Every entry in this file is a machine-learned estimate of what the listed functional would return, not a calculated or measured result. Some random noise has been added.

System: an interstitial Cu atom as a nearest neighbour of substitutional Cu on the Y site in bixbyite Y2O3; functional: surrogate HSE06; pair dissociation energy (energy needed to split the neutral pair into isolated neutral defects): 5.5 eV.
If you need the binding energy (neutral pair relative to its separate neutral parts, positive if bound) for a complex of the Si-on-O substitution and the Al-on-Zr substitution at nearest-neighbour separation in monoclinic ZrO2, surrogate HSE06 gives 2.4 eV.
Method: surrogate HSE06; property: binding energy (drop in energy from two distant neutral defects to one neutral pair); structure: GaAs (F-43m) containing Pt occupying one Ga site and a vacancy on the Ga sublattice as nearest neighbours; value: about 0.5 eV.
In surrogate HSE06, the neutral complex binding energy associated with the first-neighbour pair formed by Se on the O sublattice and Al at an interstitial site in hexagonal La2O3 is about -0.5 eV.
